Properties predicted by machine learning for real and hypothetical materials (not simulated directly):

compound & symmetry & theory & result \\
\hline
ZrTa$_2$Cu & P4/mmm & ML-r²SCAN & energy of formation including the spin-orbit interaction 0.06 eV per atom \\
C$_{12}$H$_{20}$MgN$_2$ & P$\bar{1}$ & ML-r2SCAN+rVV10 & conduction-band density-of-states effective mass 7.2 m0 \\
MgS0.3125Se0.6875/Hg0.4375Cd0.5625Se on InP(001) & - & ML-HSE06 + spin-orbit coupling & predicted bandgap of Hg$_{0.4375}$Cd$_{0.5625}$Se 0.609 eV \\
NiPdAg & P4/nmm & ML-r²SCAN & interband part of Im ε(ω) at a photon energy of 1.25 eV 28.9 \\
Tl$_4$ScOsO$_4$F$_4$ & Cmmm & ML-r2SCAN + spin-orbit coupling & linear-in-k valence-band spin-splitting parameter 0.0000 eV Å \\
AcI$_2$Br & Cmcm & ML-r2SCAN+rVV10 shifted to the HSE06 gap & refractive index at 589 nm 2.12 \\
CaAsF$_7$ & P$\bar{1}$ & ML-r2SCAN + spin-orbit coupling & conduction-band spin splitting 0.0 meV \\
CaAgP & Pnma & ML-GW (G0W0@HSE06) & predicted band gap including spin-orbit coupling 0.70 eV \\
PrNi$_2$Au$_8$ & Immm & ML-r²SCAN & hyperbolic bandwidth 0.000 eV \\
ThGe2 & Cmcm & ML-r²SCAN & C$_{33}$ 158 GPa \\
ordered HfGa$_{0.5}$Al$_{0.5}$ & Amm2 & ML-r²SCAN & atomisation energy per atom 5.34 eV per atom \\
Mg$_2$IrIn & P6$_3$/mmc & ML-r²SCAN & DOS(E$_F$) 0.555 per eV per atom \\
SrCuRh$_3$ & I4mm & ML-r²SCAN & net magnetization 0.005 μ_B/atom \\
Cd$_3$SnI$_6$Cl$_{12}$ & P4/mmm & ML-r2SCAN+rVV10 & calculated density 3.84 g/cm^3 \\
CuPtSe$_4$ & C2/m & ML-r²SCAN & atomisation energy per atom 3.54 eV per atom \\
CsMgZn17 & R3m & ML-r²SCAN & reflectance R(λ$_{dip}$) 73.6 % \\